Approximate values from a learned model for possibly hypothetical materials

[ML-r2SCAN meta-GGA] CaTeF6 (space group C2): pressure coefficient of the band gap dE_g/dP = -34 meV/GPa
[ML-r²SCAN+U+rVV10] Cs3MgCoSb2F13 (space group P3m1): pressure coefficient of the band gap dE_g/dP = -22 meV/GPa
[ML-r2SCAN meta-GGA] YPbSbO6 (space group P-31c): pressure coefficient of the band gap dE_g/dP = 37 meV/GPa
[ML-r²SCAN+rVV10] Si18H17Br2NO5 (space group P1): pressure coefficient of the band gap dE_g/dP = -117 meV/GPa
[ML-r2SCAN meta-GGA] BiCrO4F (space group P21/c): pressure coefficient of the band gap dE_g/dP = -67 meV/GPa
[ML-r2SCAN meta-GGA] CaLaGa3S7 (space group P21): pressure coefficient of the band gap dE_g/dP = -16 meV/GPa
[ML-r2SCAN meta-GGA] CaAgVO4 (space group Cmcm): pressure coefficient of the band gap dE_g/dP = -14 meV/GPa
[ML-r2SCAN meta-GGA] GaHP4O12 (space group P-1): pressure coefficient of the band gap dE_g/dP = 77 meV/GPa
[ML-r2SCAN meta-GGA] Ba2SrNi3F12 (space group R-3m): pressure coefficient of the band gap dE_g/dP = 5 meV/GPa
[ML-r2SCAN meta-GGA] Ba2SnCl8 (space group C2/m): pressure coefficient of the band gap dE_g/dP = -25 meV/GPa
[ML-r2SCAN meta-GGA] Na4Ga3Ge3O12Br sodalite: pressure coefficient of the band gap dE_g/dP = 69 meV/GPa
[ML-r2SCAN meta-GGA] Na3Gd(CO3)3 (space group Ama2): pressure coefficient of the band gap dE_g/dP = 71 meV/GPa
[ML-r²SCAN+rVV10] Ba2Sr2Al4Se5S5 (space group P212121): pressure coefficient of the band gap dE_g/dP = -22 meV/GPa
[ML-r2SCAN meta-GGA] Be2(S2O5)(SO3) (space group P-1): pressure coefficient of the band gap dE_g/dP = -27 meV/GPa
[ML-r2SCAN meta-GGA] YPd2F11 (space group I4/mcm): pressure coefficient of the band gap dE_g/dP = 17 meV/GPa
[ML-r²SCAN+rVV10] Si2H6N2Te (space group P-1): pressure coefficient of the band gap dE_g/dP = -145 meV/GPa